monoclinic Pt4Ga2Sc7Y7La3 (No. 5)
functional: ML-r2SCAN
minimum unscreened plasma frequency: 1.22 eV

tetragonal InPd4Y2Si3 (No. 115)
functional: ML-r2SCAN
minimum unscreened plasma frequency: 4.31 eV

Ca2CoSb4 (P-4m2)
functional: ML-r2SCAN+rVV10
minimum unscreened plasma frequency: 1.02 eV

rhombohedral Mo3Sn12Hf (No. 166)
functional: ML-r2SCAN
minimum unscreened plasma frequency: 2.23 eV